Neither calculated nor measured, every value below is a machine-learned model's estimate of what the named method would find. Some random noise has been added.

For Mg occupying one Mo site next to the Y_Mo substitutional defect in bulk 2H-MoS2, the neutral-pair binding energy expected from ML-HSE06 is 0.49 eV.
Within ML-HSE06, the pair binding energy for WS2 (P63/mmc) in which the V_W defect has captured a single W interstitial (remark: all defects neutral) comes to about 6.9 eV.
Applied to a defect pair in AlAs (F-43m) with the S_As substitutional defect next to N at a site normally held by As, ML-HSE06 gives the binding energy (separated minus paired, all defects neutral) as about 0.7 eV.
For the S_N substitutional defect next to interstitial Mn in wurtzite AlN, we find the ML-HSE06 binding energy (drop in energy from two distant neutral defects to one neutral pair) to be 0.58 eV.
We consider Hf0.5Zr0.5O2 in hafnia's polar orthorhombic form, with Hf and Zr in alternate (001) planes with Cd occupying one Hf site sitting right next to an empty O lattice site, for which the ML-HSE06 binding energy (cost of moving the two defects far apart, all species neutral) is about 5.8 eV.
The value we adopt for the ML-HSE06 complex binding energy (sum of the two neutral formation energies minus that of the neutral pair) of one Cl atom in place of a host O atom as a nearest neighbour of F at a site normally held by O in SnO is 0.39 eV.
ML-HSE06 pair dissociation energy (energy needed to split the neutral pair into isolated neutral defects) for zinc-blende ZnTe with the Br_Te substitutional defect sitting right next to Ti substituting for Zn: 0.7 eV.
Note on an extra Ag atom between lattice sites next to Co on the Ge sublattice in rutile GeO2: pair binding strength (energy by which the neutral pair lies below its separate neutral constituents) with ML-HSE06 is about 3.4 eV.
The ML-HSE06 result for the neutral complex binding energy of an interstitial Sc atom adjacent to Mo substituting for Si in HfSiO4 is 5.49 eV.
The table lists the ML-HSE06 binding energy (energy released when two neutral defects form a neutral pair) for zinc-blende BAs containing Mo occupying one B site and interstitial Ti as nearest neighbours as about 2.30 eV.
Turning to a complex of Te on the O sublattice and Na at an interstitial site at nearest-neighbour separation in wurtzite BeO, the ML-HSE06 pairing energy (isolated neutral defects minus neutral pair, positive if bound) amounts to about 0.3 eV.
For the As-on-P substitution adjacent to H substituting for P in GaP (F-43m), the pair binding strength (energy by which the neutral pair lies below its separate neutral constituents) at the ML-HSE06 level of theory is 0.41 eV.
The ML-HSE06 value of the defect-defect binding energy for the V_N defect adjacent to Bi at a site normally held by N in cubic BN (remark: all defects neutral) is about 2.51 eV.
We report the ML-HSE06 association energy (energy released on pairing, with all species neutral) for the first-neighbour pair formed by Al at a site normally held by In and one Pd atom in an interstitial position in In2O3 as 1.1 eV.
Result for ZnS (F-43m) containing interstitial W and Ag at a site normally held by Zn as nearest neighbours (remark: all defects neutral), ML-HSE06 level, defect-pair binding energy: 3.87 eV.
System: the Pd_i defect adjacent to a single Pd atom replacing Al in θ-Al2O3; functional: ML-HSE06; binding energy (drop in energy from two distant neutral defects to one neutral pair): 1.57 eV.
[ML-HSE06] The complex binding energy (sum of the two neutral formation energies minus that of the neutral pair) for the 1NN complex of a single Y vacancy with substitutional Ni on the Y site in bixbyite Y2O3 is 0.42 eV.
The ML-HSE06 prediction for the binding energy (energy released when two neutral defects form a neutral pair) of a pair of adjacent defects in monolayer MoS2 comprising the Pd-on-Mo substitution and Bi substituting for S is about 1.8 eV.
